Surrogate-model predictions

## SiC (P63mc), migration of interstitial Zr, 4H, charge +2
estimated r2SCAN results
migration barrier: 2.25 eV